# Approximate values from a learned model (not calculations)

Within ML-r²SCAN with HSE06 band edges, a PdSn3 contact on N-terminated diamond(001) (remark: this method failed a lab check) is found to have an electron barrier of 3.3 eV.
La5Zr7Ge3N9 (space group Pnma) was studied in ML-DFT-r2SCAN, where its phonon-limited resistivity at 300 K equals 100 μΩ cm.
Within ML-RPBE, the (111) surface of ScGa (space group Cmcm) is found to have an adsorption energy of N by RPBE of -1.3 eV.
a NbNi3 contact on diamond(110) was studied in ML-r²SCAN with HSE06 band edges (remark: this method failed a lab check), where its electron barrier equals 4.4 eV.
Rb7Au5O2 (space group Pnnm) was studied in ML-DFT-r2SCAN, where its hole mass equals 6 m_e.
a Pt(001)/MgSiN2(100) stack was studied in ML-r²SCAN+rVV10 with HSE06 band edges, where its electron barrier equals 3.7 eV.
tetragonal AlGe8 (space group I4/mmm) was studied in ML-DFT-PBEsol, where its phonon-limited resistivity at 300 K equals 20 μΩ cm.
β-Al1.25In0.25Ga0.5O3/β-Al0.75In0.5Ga0.75O3 on β-Al0.5Ga1.5O3(001) was studied in an ML model of a dielectric-dependent hybrid + SOC (remark: this method failed a lab check), where its hole barrier from the first layer into the second equals -0.4 eV.
amorphous Te61Se28Ga11 was studied in ML-r²SCAN+rVV10 (remark: a learned potential made the glass), where its density equals 5.3 g/cm³.
rhombohedral intermetallic Sr3Ni7Ag2 (space group R-3m) was studied in ML-DFT-r2SCAN, where its plasma frequency equals 2.5 eV.
Am and Lu on each other's sites in AmLuO3 (space group C2/m) (charge: 0) was studied in ML-DFT-r2SCAN, where its energy to exchange two nearby atoms equals 0.8 eV.
Within ML-r²SCAN+rVV10, amorphous TiO2–MgO–Ta2O5 (67 mol% TiO2, 23.1 mol% MgO, 9.9 mol% Ta2O5) (remark: a learned potential made the glass) is found to have a Young's modulus of 117 GPa.
rhombohedral intermetallic Mg2Pd3Cu (space group R-3m) was studied in ML-DFT-r2SCAN, where its shear modulus equals 44 GPa.
orthorhombic intermetallic Sr2Cu5Al5 (space group Cmmm) was studied in ML-DFT-r2SCAN, where its plasma frequency equals 4.6 eV.
Within ML-r²SCAN+rVV10 with HSE06 band edges, PbI2 monolayer contacted by Ag(110) (remark: this method failed a lab check) is found to have an electron barrier of -0.3 eV.
Within ML-r²SCAN with HSE06 band edges, Si_Be in tetragonal BeNa2Se4Si (space group I-42m) (remark: further charges may be stable) is found to have a transition level above valence band (0/-1) of 2.6 eV.
CaCoGe2O6 (space group C2/c) (temperature: 300) was studied in ML-DFT-r2SCAN, where its mean lattice thermal conductivity with one isotope of each element at 300 K by the Boltzmann equation in r2SCAN equals 5 W/(m K).
Ga_Te in tetragonal Cd3ZnTe4 (cadmium zinc telluride) (space group I-42m) was studied in an ML model of the study of a defect (r²SCAN+rVV10, against HSE06's band edges, with one trapped carrier's self-interaction removed) (remark: further charges may be stable), where its defect's formation energy in mid-gap, under the growth that favours it equals 2.3 eV.
Within ML-DFT-r2SCAN, the (130) surface of CrRh3Zn (space group Cmcm) is found to have a work function of 4.7 eV.
Si_As in monoclinic Ba3As14 (barium arsenide) (space group P21/c) was studied in ML-DFT-HSE06 (remark: further charges may be stable), where its transition level above valence band (0/-1) equals 0.4 eV.
Within ML-r²SCAN+rVV10 with HSE06 band edges, Ni(111) deposited on Sb2SO2(0001) [R3m] (remark: this method failed a lab check) is found to have an electron barrier of 0.3 eV.
Within ML-r²SCAN+rVV10, the (100) facet of orthorhombic Ta2Fe3AlSb (tantalum iron aluminum antimonide) (space group Pnma) is found to have an ionization energy of 4.4 eV.
hexagonal intermetallic ThNiAl (space group P-62m) was studied in ML-DFT-r2SCAN, where its shear modulus equals 48 GPa.
Within ML-DFT-r2SCAN, K2La3InAu2O10 (space group P4/mbm) (temperature: 300) is found to have a mean lattice thermal conductivity with one isotope of each element at 300 K by the Boltzmann equation in r2SCAN of 3.2 W/(m K).